Surrogate-model predictions

Task: estimate the ML-predicted r2SCAN+rVV10 result for Nb21S8(100) (I4/m)/molybdenum diselenide (0001) (P63/mmc) (remark: this method failed a lab check: work of separation).
Answer: work of separation 1 J/m²